| compound | space group | method | remark | highest optical phonon frequency at Γ [cm⁻¹] |
|---|---|---|---|---|
| zinc metatitanate (ZnTiO3) | C2/c, #15 | ML-HSE06 | without LO-TO splitting | 808 |